# Learned estimates of DFT results for possibly hypothetical materials

According to ML-r²SCAN, AgGe32Si31 [P-43m] has a compression modulus of 82 GPa.